formula  symmetry  functional  magnetic moment [Bohr magnetons per atom]
Rh3Te7  Pmmn  ML-r²SCAN+D4  0.000
Ta6Nb3Si4B18As2  R3m  ML-r2SCAN meta-GGA  0.000
La2Zr3Sb4  P21/c  ML-r2SCAN meta-GGA  0.003
Cu2CdSiTe4  I-42m  ML-HSEsol  0.000